## Rh4GaAs3 (Pm), (001) surface
ML-r2SCAN results
E_surf: 1.35 J/m²

## InxAl1−xSb (x = 0.1875)/In0.1875Al0.8125As0.8125Sb0.1875 heterostructure, coherently strained to (001)-oriented AlAs0.25Sb0.75
ML-HSE06 + SOC results
remark: this method failed a lab check
band offset CBM(In0.1875Al0.8125As0.8125Sb0.1875) − CBM(In0.1875Al0.8125Sb): -0.26 eV

## Cs4Sb3O3 (P1)
ML-GW (G0W0 from r2SCAN) results
predicted bandgap energy: 1.96 eV

## Ce3HgS6 (Cmc2_1)
ML-r2SCAN results
predicted bandgap energy: 0.00 eV

## K6MgBr6Cl2 (Fm-3m), at a temperature of 300 K
ML-r2SCAN results
phonon thermal conductivity of the isotopically pure crystal: 0.78 W m⁻¹ K⁻¹

## YSn3/Ga2AsSb(001) stack
ML-r2SCAN with HSE06 band edges results
remark: this method failed a lab check
n-type Schottky barrier: -0.14 eV

## K6PtAs2 (R-3m), (10-11) surface
ML-r2SCAN+rVV10 results
E_surf: 0.28 J/m²

## strontium superoxide (C2)
ML-r2SCAN results
average electron effective mass: 9.8 m_0

## NbAl35In4As21P19 (R3m)
ML-r2SCANh results
formation energy: -0.65 eV per atom

## Zn4Cu4NiGe2Ir (Imm2)
ML-LDA results
shear modulus μ: 50 GPa

## C12H9InO6 (Pmc2_1)
ML-r2SCAN+rVV10 results
predicted bandgap energy: 2.93 eV

## amorphous Ta49Si33Y18 oxynitride with 27% N
an ML model of a learned potential results
ρ: 5.86 g/cm^3

## CsNaTl2ZnBr8 (P-3m1)
ML-r2SCAN+rVV10 results
predicted bandgap energy: 1.07 eV

## Cu2CdSiTe2Se2 (Fmm2), Sm atom occupying a Cd lattice site
ML-r2SCAN+rVV10 with HSE06 band edges results
remark: further charges may be stable; 4f levels left out
acceptor level (0/-1) above Ev: 1.23 eV

## ZnPt3O7 (R-3), (3-1-21) surface
ML-r2SCAN results
E_surf: 1.33 J/m²

## PbZrO3/LaScO3 on BaSn0.5Ge0.5O3(001)
an ML model of a dielectric-dependent hybrid + SOC results
remark: this method failed a lab check
band offset CBM(LaScO3) − CBM(PbZrO3): 2.01 eV

## Ti3Sb/GaN(000-1) stack
ML-r2SCAN with HSE06 band edges results
remark: this method failed a lab check
n-type Schottky barrier: 0.38 eV

## InxGa1−xAs (x = 0.4375)/Hg0.1875Zn0.8125Se0.625Te0.375 heterostructure, coherently strained to (001)-oriented GaAs
ML-HSE06 + SOC results
remark: this method failed a lab check
band offset CBM(Hg0.1875Zn0.8125Se0.625Te0.375) − CBM(In0.4375Ga0.5625As): 0.32 eV

## Cr(110)/BaTe3(100) interface
ML-r2SCAN+rVV10 with HSE06 band edges results
remark: this method failed a lab check
n-type Schottky barrier: 0.98 eV

## Pb6SiO8 (P31c)
ML-r2SCAN results
shear modulus μ: 17.6 GPa

## Ba3Ni2C6 (R-3m)
ML-r2SCAN results
plasma frequency: 1.52 eV

## KErS2(0001)/cubic GeTe(110)
ML-r2SCAN+rVV10 with HSE06 band edges results
remark: 4f levels left out
band offset VBM(KErS2) − VBM(GeTe): 0.03 eV

## Li2PdSn (Fm-3m), (331) surface
ML-r2SCAN+rVV10 results
work function: 3.62 eV

## In2N3Pd3 (Pmmm), neutral N vacancy, N-rich
ML-r2SCAN results
formation energy E_f: -0.12 eV

## Ta2Te3(20-1) grown on SiC(111)B (F-43m)
ML-r2SCAN+rVV10 results
remark: this method failed a lab check
separation work: 0.69 J/m²

## BaHf(BO3)2 (R-3c), Si atom occupying a B lattice site
ML-r2SCAN with HSE06 band edges results
remark: further charges may be stable
donor level (+1/0) above Ev: 3.72 eV

## Si0.03125Ge0.96875/Si0.0625Ge0.9375 on Si0.5Ge0.5(001)
ML-HSE06 + SOC results
remark: this method failed a lab check
band offset CBM(Si0.0625Ge0.9375) − CBM(Si0.03125Ge0.96875): -0.01 eV

## GeMoS4 (Pmma)
ML-r2SCAN+rVV10 results
predicted bandgap energy: 0.69 eV

## MgGa4Bi7O14F7 (P1)
ML-r2SCAN results
ε_elec from r2SCAN: 4.43

## ZnMnSeS (Cm)
ML-HSE06 results
predicted bandgap energy: 3.12 eV

## NiCoIr2O6 (Pmn2_1)
ML-r2SCAN+U results
shear modulus μ: 77 GPa

## GaAs1−xSbx (x = 0.9375)/AlAs1−xPx (x = 0.875) heterostructure, coherently strained to (110)-oriented Al0.625Ga0.375P
ML-HSE06 + SOC results
remark: this method failed a lab check
band offset VBM(GaAs0.0625Sb0.9375) − VBM(AlAs0.125P0.875): 2.22 eV